Machine-learning estimates for real and hypothetical materials (not calculations):

ML-r²SCAN+rVV10 gives a-(SnO2)0.742(Al2O3)0.258 (remark: a learned potential made the glass) a tensile modulus of 147 GPa.

ML-HSE06 gives BeMoN2 (P6_3/mmc, no. 194) a static relative permittivity of 19.5.

ML-r²SCAN with HSE06 band edges predicts that a Mg vacancy in MgMn3Se4 (Pmn2_1, no. 31) (remark: further charges may be stable) has a trap level Et − Ev (0/1+) of 0.34 eV.

ML-r²SCAN+rVV10 predicts that WGa31Sb8P24 (R3m, no. 160) has a bulk modulus of 79 GPa.

an ML model of the study of adsorption in HSE06+D4 (starting from r²SCAN's structures) predicts that the (0001) surface of K3NaBe6N8 (P-3m1) has an energy of adsorption of OH from the D4-corrected HSE06 hybrid functional of -0.57 eV.

ML-r2SCAN predicts that Sn in Al at 700 K has an intergranular segregation free energy of -0.66 eV.

ML-HSE06 gives K6HgF8 (R-3m, no. 166) an estimated band gap Eg of 5.07 eV.

ML-r2SCAN predicts that KAgFe2S4 (Pc, no. 7) (remark: without LO-TO splitting) has a maximum zone-center phonon frequency (no LO-TO splitting) of 386 cm-1.

ML-r2SCAN predicts that the (0 0 1) surface plane of KMn5Ge3 (Cmcm, no. 63) has a surface energy σ of 0.85 J/m^2.

ML-r2SCAN predicts that Sn in the Pd matrix (T = 850 K) has an intergranular segregation free energy of -0.22 eV.

ML-r2SCAN predicts that a neutral O vacancy in Gd2TeO6 (P321, no. 150) (O-rich growth conditions) has an energy of formation of 3.34 eV.

ML-r2SCAN gives Pd5Ga2O8 (C2/m, no. 12) a formation enthalpy of -1.01 eV/atom.

ML-PBEsol predicts that the (101) surface of Ti3Fe4Al (P4/mmm) has a surface energy σ of 3.19 J/m^2.

ML-r2SCAN predicts that VIr3 on 3C-SiC(110) has an interfacial energy of 2.12 J/m^2.

ML-HSE06 on a learned potential's paths predicts that Al migration by the vacancy mechanism in Cu3Al15TeS23 (P1) (charge: 1, path: the easiest) has a barrier height for migration of 1.23 eV.

ML-r2SCAN predicts that Zr8C4N3 (Imm2, no. 44) has a resistivity ρ at 300 K of 24.3 μΩ-cm.

ML-r2SCAN predicts that crystalline MoVN2 on amorphous SiO2 (remark: a learned potential made the glass) has a rigid work of separation of 0.80 J/m^2.

ML-r²SCAN0 gives CaScPtSF8 (P21/c) (remark: without LO-TO splitting) a maximum zone-center phonon frequency (no LO-TO splitting) of 715 cm-1.

ML-r²SCAN+U gives Nb2WO6 (P2/c, no. 13) (remark: without LO-TO splitting) a maximum zone-center phonon frequency (no LO-TO splitting) of 770 cm-1.

ML-r2SCAN gives Os3Ni in contact with amorphous ZrO2 (remark: a learned potential made the glass) a rigid work of separation of 2.20 J/m^2.

ML-PBEsol predicts that Mn32NbCr7C24 (R-3m, no. 166) has a bulk modulus of 276 GPa.

ML-r2SCAN gives RhPd14Pt (P4/mmm) a formation enthalpy of 0.01 eV/atom.

ML-r²SCAN+rVV10 with HSE06 band edges gives a cubic NiAl(111) contact on Li3OBr(100) [Pm-3m] (remark: this method failed a lab check) an Ec − EF at the interface of 2.18 eV.

ML-HSE06+SOC predicts that the In0.1875Al0.8125As0.625Sb0.375/Al0.5Ga0.5As0.375Sb0.625 interface on a (110) InP substrate (remark: this method failed a lab check) has a valence band offset of In0.1875Al0.8125As0.625Sb0.375 with respect to Al0.5Ga0.5As0.375Sb0.625 of -0.33 eV.